Surrogate-model predictions for real and hypothetical materials (not first-principles results)

crystal & space group & theory & optical permittivity ε$_{opt}$ \\
\hline
orthorhombic Ti$_{4}$ZrSr$_{5}$O$_{15}$ & Cmm2, no. 35 & ML-DFT-r2SCAN & 5.26 \\
Pb2Sn5O14 & P42/mnm & ML-DFT-r2SCAN & 4.79 \\